Values estimated by a neural network for real and hypothetical materials:

formula & method & remark & ideal work of separation with unrelaxed surfaces [J/m2] \\
\hline
largely disordered AuTi electrode on a-Al2O3, interfacial oxygen 2 nm⁻² & ML-r²SCAN & a learned potential made the glass & 2.70 \\
Ru3W electrode on a-ZrO2, interfacial oxygen 4.5 nm⁻² & ML-r²SCAN & a learned potential made the glass & 2.67 \\
Ir3Pd on amorphous HfO2 & ML-r²SCAN & a learned potential made the glass & 1.57 \\
crystalline Cd3Ru on amorphous HfO2 & ML-r²SCAN & a learned potential made the glass & 0.90 \\
Sb3Si electrode on a-HfSiO4 & ML-r²SCAN & a learned potential made the glass & 0.26 \\
AlSb electrode on a-Al2O3, interfacial oxygen 7 nm⁻² & ML-r²SCAN & a learned potential made the glass & 2.55 \\
crystalline Ti3Nb electrode on a-Al2O3 & ML-r²SCAN & a learned potential made the glass & 4.22 \\
largely disordered AlCu electrode on a-HfO2 & ML-r²SCAN & a learned potential made the glass & 2.17 \\
crystalline Hf3WC4 electrode on a-HfO2 & ML-r²SCAN & a learned potential made the glass & 2.05 \\
NiAu electrode on a-ZrO2, interfacial oxygen 7 nm⁻² & ML-r²SCAN & a learned potential made the glass & 2.47 \\
Sr3Mn electrode on a-ZrO2 & ML-r²SCAN & a learned potential made the glass & 3.11 \\
AlRe electrode on a-HfO2 & ML-r²SCAN & a learned potential made the glass & 2.38 \\
ReSi electrode on a-HfO2, interfacial oxygen 4.5 nm⁻² & ML-r²SCAN & a learned potential made the glass & 3.08 \\
Hf3Co electrode on a-HfO2, interfacial oxygen 2 nm⁻² & ML-r²SCAN & a learned potential made the glass & 3.85 \\
AlCd on amorphous HfO2 with 7 O/nm² between them & ML-r²SCAN & a learned potential made the glass & 3.93 \\
Ag3Nb on amorphous Al2O3 & ML-r²SCAN & a learned potential made the glass & 0.61 \\